ML-r²SCAN+rVV10 and r²SCAN gives orthorhombic BaCu2Se2 a hole-polaron binding energy Eb of 19.2 meV.
ML-DFT-r2SCAN predicts that Pr2OS2 [Cmc21] has a hole-polaron binding energy Eb of 98 meV.
ML-DFT-r2SCAN predicts that Sn3B8Se21 [P222] has a hole-polaron binding energy Eb of 27.1 meV.
ML-r²SCAN+rVV10 and r²SCAN gives Zn5Al2Te8 [I-4m2] a hole-polaron binding energy Eb of 16.1 meV.